a-Si26.9Sr10.8B5.6O23.8N32.9 by ML-r²SCAN+rVV10 (remark: a learned potential made the glass) -> formation energy relative to the pure elements -1.92 eV atom⁻¹